Estimates for ideal, clean interfaces

With estimated r2SCAN+rVV10, we obtain for Ge(100) (Fd-3m) deposited on SiC2N4(100) (Pn-3m) a W_sep of 1.57 J/m^2.